# Properties predicted by machine learning for materials that may not exist

Compound & Symmetry & System & Method & Remark & Result \\
\hline
interface of AlAs$_{0.6875}$Sb$_{0.3125}$ with Hg$_{0.1875}$Cd$_{0.8125}$S, coherently strained to (001)-oriented In$_{0.75}$Al$_{0.25}$As & - & - & ML-HSE06 + SOC & this method failed a lab check & ΔE$_{c}$ (Hg$_{0.1875}$Cd$_{0.8125}$S relative to AlAs$_{0.6875}$Sb$_{0.3125}$) -1.0 eV \\
LaGd$_{3}$O$_{4}$Br$_{4}$ & Amm2, No. 38 & - & ML-HSE & - & estimated energy gap 5.4 eV \\
cadmium indium selenide (CdIn$_{2}$Se$_{4}$) & I-4, No. 82 & - & ML-r2SCAN+rVV10 & - & r2SCAN-BTE orientationally averaged lattice thermal conductivity at 300 K in the isotopically pure limit 4 W/m·K \\
potassium copper chloride (KCuCl$_{3}$) & C222$_{1}$, No. 20 & (110) slab, from the bulk band edges & ML-HSE & - & valence band maximum below the vacuum level 7.4 eV \\